Estimated by a model fitted to DFT

formula & method & remark & work of separation [J/m²] \\
\hline
orthorhombic PtSi(011)/orthorhombic SrGa$_{2}$Te$_{4}$(110) & estimated r2SCAN+rVV10 & this method failed a lab check: work of separation & 1.24 \\
R-3 MgPdF6(01-12) on R-3m MgB9N(0001) & estimated r2SCAN+rVV10 & - & 3.74 \\
rhombohedral Bi$_{3}$Se$_{4}$(0001)/orthorhombic Cu$_{2}$SnTe$_{3}$(101) & estimated r2SCAN+rVV10 & - & 0.46 \\
P6/mmm YbSi2(11-21) on R-3m Ba3As2O8(01-15) & estimated r2SCAN+rVV10 & this method failed a lab check: work of separation & 1.07 \\
hexagonal Sc$_{2}$O$_{2}$S(0001)/B1 MgO(100) & estimated r2SCAN+rVV10 & - & 0.89 \\
wurtzite-stannite Cu$_{2}$ZnSiS$_{4}$(110)/rhombohedral CuInO$_{2}$(01-12) & estimated r2SCAN+rVV10 & - & 0.61 \\
tetragonal BaS$_{3}$(100)/trigonal CaZn$_{2}$P$_{2}$(0001) & estimated r2SCAN+rVV10 & - & 0.64 \\
Ce(001) on SrF2(111) (fluorite structure) & estimated r2SCAN+rVV10 & this method failed a lab check: a work of adhesion's change between two substrates & 0.71 \\
Pm-3m PdCu3(111) on P63mc AlN(10-10) & estimated r2SCAN+rVV10 & this method failed a lab check: work of separation & 2.17 \\
rock-salt ThGe(100)/hexagonal Mg(10-10) & estimated r2SCAN+rVV10 & - & 1.45 \\
rhombohedral Pt$_{2}$Te$_{3}$(0001)/hexagonal CdS(10-10) & estimated r2SCAN+rVV10 & this method failed a lab check: work of separation & 0.43 \\
hexagonal BaAg$_{5}$(11-21)/hexagonal close-packed Lu(10-10) & estimated r2SCAN+rVV10 & - & 2.18 \\
NaCl-type LaBi(100)/monoclinic Sc$_{2}$Si$_{2}$O$_{7}$(010) & estimated r2SCAN+rVV10 & this method failed a lab check: work of separation & 0.84 \\
tetragonal Ta$_{2}$Si(112)/rhombohedral NaNO$_{3}$(0001) & estimated r2SCAN+rVV10 & this method failed a lab check: work of separation & 3.37 \\
cubic SnF$_{3}$(110)/cubic Mg$_{2}$Sn(110) & estimated r2SCAN+rVV10 & - & 1.84 \\
P63/mmc Zr(10-10) on P213 FeSi(100) & estimated r2SCAN+rVV10 & this method failed a lab check: work of separation & 4.48 \\
Fm-3m Fe3Al(111) on Cmcm YSi(111) & estimated r2SCAN+rVV10 & - & 2.76 \\
cubic CoSi$_{2}$(110)/tetragonal ZnF$_{2}$(100) & estimated r2SCAN+rVV10 & this method failed a lab check: work of separation & 1.2 \\
P63/mmc Re(10-10) on P-3m1 Ni2In3(10-10) & estimated r2SCAN+rVV10 & - & 4.18 \\
delafossite PtCoO$_{2}$(0001)/hexagonal AuSn(10-11) & estimated r2SCAN+rVV10 & - & 3.82 \\
Fd-3m Pd13Te3(100) on I4/mmm TiH2(112) & estimated r2SCAN+rVV10 & - & 2.92 \\
cubic RuAl(110)/cubic Fe(110) & estimated r2SCAN+rVV10 & - & 4.36 \\
P63/mmc Ru(0001) on Pnma Sr3SiO(100) & estimated r2SCAN+rVV10 & this method failed a lab check: work of separation & 2.04 \\
monoclinic Co$_{2}$Al$_{9}$(101)/rhombohedral NaRhO$_{2}$(0001) & estimated r2SCAN+rVV10 & this method failed a lab check: work of separation & 1.31 \\
cubic TaN(100)/tetragonal CoPt(001) & estimated r2SCAN+rVV10 & - & 3.82 \\
Im-3m Li(110) on Cmcm BaPdS2(110) & estimated r2SCAN+rVV10 & this method failed a lab check: work of separation & 1.67 \\
4H SiC(10-10)/γ-Li$_{3}$PO$_{4}$(100) & estimated r2SCAN+rVV10 & - & 1.15 \\
ReB$_{2}$(10−10)/La(001) interface & estimated r2SCAN+rVV10 & this method has passed no lab check, and failed one on pairs that react & 3.31 \\
rhombohedral Ni$_{3}$S$_{2}$(10-11)/tetragonal ZnSiAs$_{2}$(100) & estimated r2SCAN+rVV10 & this method failed a lab check: work of separation & 0.78 \\
P21/c Pd7Se2(10-1) on I-4 ZnAl2Se4(100) & estimated r2SCAN+rVV10 & this method failed a lab check: work of separation & 1.23 \\
P42/mnm MgF2(100) on I4/mcm CsN3(112) & estimated r2SCAN+rVV10 & - & 0.5 \\
BaO(001)/CuZn(110) interface & estimated r2SCAN+rVV10 & this method failed a lab check: a work of adhesion's change between two substrates & 0.86 \\